Properties predicted by machine learning for real and hypothetical materials

With ML-r²SCAN on a learned potential's paths, we obtain for F hopping between interstitial positions in Ra2Ni2OSe2F2 in P-43m, No. 215 (ion charge: -1, path: the easiest) an activation barrier for hopping of 0.33 eV.